Estimates, from a fitted model

# ML-estimated linear thermal expansivity [10⁻⁶/K]; ML-estimated formation enthalpy [eV/atom]; ML-estimated characteristic Debye temperature [K]; ML-estimated modulus of compression [gigapascals]
O₇Ru₂Dy₁.₉Tb₀.₁ (Fd3̄m) = 6.9 -2.51 463 200
BaAgSb₂ = 17.2 -0.64 215 44
Pt₀.₉₂Pd₀.₀₈ = 9.0 0.02 242 280
Gd₂Sn₂S₇ = 11.8 -1.35 286 72
Pb₀.₈Cd₀.₂Te (Fm3̄m) = 20.7 -0.37 167 41
DyHo₃SnO₈ = 8.5 -3.48 420 160
RbLuCrBiS5 = 14.6 -1.23 233 47
BaSi₁.₉₈Ge₀.₀₂B₂O₈ = 10.0 -3.10 560 80
VGe₀.₈₈₃₈Gd₀.₀₉₈₂ = 10.2 -0.43 492 150
Gd₂WO₅ = 8.3 -3.21 384 150
DyIn₃H₁₂ = 24.2 0.06 209 14
HgYb₂Se₄ = 9.6 -1.42 169 61
Fe₁.₆₁Rh₀.₃₉ = 10.4 -0.06 386 160
CsSrI₃ = 38.1 -1.92 110 13
LiAl(MnO₃)₂ = 9.8 -2.35 649 140
Nb₃Hg = 8.9 0.01 219 170
Mo₀.₉₄V₀.₀₆ (Im3̄m) = 5.6 -0.03 454 260
LaCr₀.₃Mg₀.₇O₃ (Pnma) = 10.8 -3.24 480 140
CaTiH₆ = 14.3 -0.34 545 51
Ti₂As = 10.9 -0.90 395 140
Ti(WO4)2 = -8.1 -2.46 336 79
ScOs₃.₁₆Si₀.₈₄ = 6.7 -0.43 338 270
Ce₀.₃Pr₀.₇O₁.₈₈₅ (Fm3̄m) = 9.4 -3.57 410 160
Zn₄InMoO₈ = 8.9 -1.88 394 140